A fitted model's guesses for known or invented materials:

Calculations on Ta₆Ti₄Tl₂Zn₉Cu₃O₃₆ (P-1) with ML-HSEsol yield a predicted band gap E_g of 2.68 eV.
Calculations on I41/amd HfSiO4(100) on Pmn21 Cu2MgSiSe4(010) with ML-r2SCAN+rVV10 (remark: this method failed a lab check) yield an interface separation energy of 0.63 J m⁻².
Calculations on cubic NaCl (110) on a tetragonal Ag₂BaGeS₄ (110) substrate with ML-r2SCAN+rVV10 (remark: this method failed a lab check) yield an interface separation energy of 0.49 J m⁻².
Calculations on TaIr₃Al₂ (P4/mmm) with ML-r2SCAN yield an unscreened plasma frequency of 5.99 eV.
With ML-HSE06 with spin–orbit coupling, we obtain for the Ge₀.₁₂₅Si₀.₈₇₅/Ge₀.₄₃₇₅Si₀.₅₆₂₅ interface grown on Si₀.₄₆₈₇₅Ge₀.₅₃₁₂₅(001) (remark: this method failed a lab check) a VBO (Si₀.₈₇₅Ge₀.₁₂₅ relative to Si₀.₅₆₂₅Ge₀.₄₃₇₅) of -0.15 eV.
Calculations on cubic ZnSe (110)/olivine-type Ca₂GeO₄ (100) with ML-r2SCAN+rVV10 with HSE06 band edges yield a VBO (ZnSe relative to Ca₂GeO₄) of 1.74 eV.
Calculations on Ag₂Sc₂HfS₆ (P-31m) with ML-r2SCAN yield a predicted band gap E_g of 1.39 eV.
With ML-r2SCAN, we obtain for a neutral Se monovacancy (V_Se) in RbTeSe₃ (P2₁/c) (selenium chemical potential at its upper limit) an E_f of 0.44 eV.
Calculations on BaSrRu₂O₈ (R-3) with ML-HSE06, on the structure from r2SCAN yield an ε_∞ (HSE06) of 3.44.
With ML-r2SCAN, we obtain for amorphous Si41Sr36Ti18Ta5 oxide (remark: a learned potential made the glass) a predicted electronic gap counting tail states of 3.47 eV.
Calculations on rhombohedral Ba₂BiSbO₆ (10-11)/tetragonal Ca₃BN₃ (100) with ML-r2SCAN+rVV10 with HSE06 band edges yield a VBO (Ba₂BiSbO₆ relative to Ca₃BN₃) of -1.65 eV.
With ML-r2SCAN, we obtain for AgZn₂AlO₄ (I-42m) a static relative permittivity of 9.1.
Calculations on ZrRu/Si (001) with ML-r2SCAN yield an interface energy per unit area of 0.55 J m⁻².
Calculations on FrCdAuS2 (Cmme) with ML-HSE06 yield a predicted band gap E_g of 2.99 eV.
With ML-r2SCAN+rVV10, we obtain for zircon-type HfSiO₄ (100) on an orthorhombic GeS (100) substrate (remark: this method failed a lab check) an interface separation energy of 0.38 J m⁻².
With ML-r2SCAN+rVV10 with HSE06 band edges, we obtain for C on As's site in Sr4SbAsO (I4mm) (in the growth that favours it most) (remark: further charges may be stable) a defect formation energy with E_F halfway between the VBM and CBM of 2.78 eV.
Calculations on amorphous Ge32As21Sb11Te36 with ML-r2SCAN+rVV10 (remark: a learned potential made the glass) yield an E_form of 0.08 eV/atom.
Calculations on the (11-20) surface of BaMo3S3 (P63/m) with ML-r2SCAN yield a work function Φ of 3.33 eV.
Calculations on Fe₆Ru₁₃ (R-3) with ML-r2SCAN yield a ΔH_f of 0.11 eV/atom.
Calculations on Mg₃Be₆Zn₃Te₄S₈ (P-43m) with ML-r2SCAN yield an electronic dielectric permittivity ε_el (r2SCAN meta-GGA) of 5.47.
Calculations on bcc Na (110) on a trigonal BaMg₂As₂ (0001) substrate with ML-r2SCAN+rVV10 (remark: this method failed a lab check) yield an interface separation energy of 0.59 J m⁻².
Calculations on Ac₂O₂Se (P-3m1) (300 K) with ML-r2SCAN yield a lattice thermal conductivity without isotope scattering of 10.3 W m-1 K-1.
Calculations on amorphous 60ZrO₂-23TiO₂-17HfO₂ (mol%) with ML-r2SCAN+rVV10 (remark: a learned potential made the glass) yield an E_form of -3.60 eV/atom.
With ML-r2SCAN on a learned potential's paths, we obtain for vacancy-mediated S self-diffusion in NbPS (Immm) (path: the easiest) a diffusion barrier of 1.52 eV.